Estimates for ideal, clean interfaces

Pm-3m MgAu(110) on P63/mcm Sc5Si3(10-10) was studied in estimated r2SCAN+rVV10, where its work of interfacial separation equals 2.5 J/m2. Within estimated r2SCAN+rVV10, a tetragonal NdOBr(001)/cubic Ba₂MgWO₆(100) stack is found to have a work of interfacial separation of 0.4 J/m2. I4/mmm SrGa4(112) on Fd-3m LaPt2(100) was studied in estimated r2SCAN+rVV10, where its work of interfacial separation equals 2.1 J/m2. a fcc Pt(100)/cubic Bi₄Si₃O₁₂(100) stack was studied in estimated r2SCAN+rVV10 (remark: this method failed a lab check: work of separation), where its work of interfacial separation equals 1.5 J/m2.